Calculated results with some random noise added

Compound  Case  Method  Binding energy (positive if they attract) (Sc_Hf(-1) + Sc_Hf(-1) → Sc_Hf–Sc_Hf(-2)) [eV]
monoclinic HfO2  Sc in place of one Hf atom next to substitutional Sc on the Hf sublattice  approximate HSE06  0.27